Surrogate-model predictions

With estimated HSE06, we obtain for the Ge_{Ti}-Mg_{Ti} complex in tetragonal SrTiO3 (space group I4/mcm) a binding energy E_b (> 0 is attractive) for Ge_{Ti}^0 + Mg_{Ti}^0 → (Ge_{Ti}–Mg_{Ti})^0 of 0.13 eV.